Surrogate-model predictions

ML-estimated DFT-HSE06 gives a B–N defect pair (B_C–N_i) in 4H-SiC (P6_3mc, #186) (remark: shallow levels aren't counted) an E(1+/2+) - E_VBM of 0.99 eV.